ML-r²SCAN on a learned potential's paths gives Re interstitial migration in C₁₁H₁₁ClNO₅Re (Pc) (ion charge: 1, path: the easiest) an activation energy for migration of 1.35 eV.

ML-DFT (r2SCAN) predicts that H₂K₂S (I4/mmm) has a mh* of 3.5 mₑ.

an ML model of a dielectric-dependent hybrid with spin–orbit coupling gives the interface of BaSnO₃ with NaNbO₃, coherently strained to (001)-oriented PbSnO₃ (remark: this method failed a lab check) a valence band offset Ev(first layer) − Ev(second layer) of -0.67 eV.

ML-r²SCAN with HSE06 band edges gives Pd₃B on InGaP₂(110) (remark: this method failed a lab check) an electron Schottky barrier of 0.91 eV.

ML-r²SCAN+U predicts that InO₆Rb₂Rh (I4/mmm) has a modulus of rigidity (G) of 57 GPa.

ML-r²SCAN+rVV10 predicts that HgBe7Te8 (Cm) has a mh* of 0.44 mₑ.

ML-r²SCAN+rVV10 gives amorphous GeS (atomic ratio Ge:S = 24:76) (remark: a learned potential made the glass) a mass density (ρ) of 2.47 g cm⁻³.

ML-r²SCAN+rVV10 predicts that CuSe₂(101) (Pnnm) deposited on NaF(100) (Fm-3m) (remark: this method failed a lab check) has an interfacial work of separation of 0.25 J/m².